A fitted model's guesses for known or invented materials:

compound; symmetry; functional; maximum atomic magnetic moment μ_max [μ_B]
AlNi2O6Os; P-3m1; ML-r²SCAN+U; 1.7